In place of calculations or measurements, all entries below give a machine-learned model's estimate of what the named method would yield. Some random noise has been added.

With the ML-predicted HSE06 functional, the E_bind (positive means attraction) for neutral pair from neutral constituents for the (O(Ge) + Mg(Ge)) complex in diamond-cubic germanium works out to 2.9 eV.
Entry for substitutional hydrogen on the silicon site complexed with a vanadium interstitial defect in zincblende Si₀.₅Ge₀.₅ (F-43m, #216, an ordered alloy): ML-predicted HSE06 binding energy Eb (energy cost of separating the pair) for neutral pair from neutral constituents = 2.3 eV.
Going by ML-predicted HSE06, the Eb (neutral defects, positive means attraction) for vanadium on Si's site next to interstitial S in diamond cubic Si (Fd-3m) should be about 2.0 eV.
Question: For the complex formed when one O atom in an interstitial position joins a single Te4V defect in diamond cubic Si (remark: all defects neutral), what is the interstitial trapping energy in ML-predicted HSE06? Answer: 0.44 eV.
ML-predicted HSE06 binding energy Eb (neutral pair from neutral constituents, > 0 is attractive) for an yttrium-for-germanium substitution paired with a lanthanum-for-silicon substitution in zincblende Si₀.₅Ge₀.₅ (ordered alloy): 2.3 eV.
For a vacancy decorated with two Ge and one S on adjacent substitutional sites in diamond cubic Si (Fd-3m) (remark: all defects neutral), the total vacancy-dopant binding energy at the ML-predicted HSE06 level of theory is 3.7 eV.
Result for the O–B complex (O_i–B_Si) in zinc-blende SiGe (an ordered alloy), ML-predicted HSE06 level, binding energy (positive if they attract) (between neutral defects): 0.02 eV.
The table lists the ML-predicted HSE06 Eb (isolated defects minus complex) for neutral defects for an oxygen-for-silicon substitution paired with interstitial palladium in zinc blende Si0.5Ge0.5 (chemically ordered alloy) as 1.6 eV.
The value we adopt for the ML-predicted HSE06 binding energy for neutral pair from neutral constituents (> 0 is attractive) of the gallium–silver complex (Ga_{Si}–Ag_{i}) in Si is 1.68 eV.
For a system consisting of an extra W atom between lattice sites added to the vacancy-centred S2V cluster in diamond cubic Si (remark: all defects neutral), the ML-predicted HSE06 incremental interstitial binding energy is 2.7 eV.
